- CaPO2N (Pmc21): ML-hybrid DFT (HSE06) estimated band-gap energy 6.06 eV
- Ge$_{0.6}$Mg$_{0.4}$O$_{1.37}$N$_{0.15}$ on a 4H-SiC substrate: ML-r2SCAN with hybrid band edges (remark: a learned potential made the glass; this method failed a lab check) conduction band offset (CBO, the insulator relative to the semiconductor) -0.11 eV
- ZrB$_{12}$ deposited on Ga$_2$AsP(001): ML-r2SCAN with HSE06 band edges (remark: this method failed a lab check) electron Schottky barrier 0.82 eV
- crystalline AgPt on amorphous HfO2 with 7 O/nm² between them: ML-DFT (r2SCAN) (remark: a learned potential made the glass; this method failed a lab check) EWF 6.38 eV